Surrogate-model predictions

* rhombohedral Ni3C(11-23)/hexagonal Nb3Te4(10-10) interface: ML-predicted r²SCAN+rVV10 work of separation W_sep 2 J m⁻²
* C40 NbGe2(10-10)/orthorhombic Ca2SiO4(110) interface: ML-predicted r²SCAN+rVV10 (remark: this method failed a lab check: work of separation) work of separation W_sep 1 J m⁻²